Surrogate-model predictions

We ran ML-predicted r2SCAN+rVV10 on PaAs(100) [Fm3̄m]/WSe₂(0001) [P6₃/mmc] (remark: this method failed a lab check: work of separation) and found that its work of separation is 0.53 J m-2.

We ran ML-predicted r2SCAN+rVV10 on Cu₃Au(100) [Pm3̄m]/In(110) [I4/mmm] and found that its work of separation is 2.25 J m-2.